Rough figures, taken from calculations and perturbed at random

compound  case  method  +2/0 level relative to the VBM [eV]
monoclinic HfO2  C_O-Y_Hf complex  approximate HSE06  2.62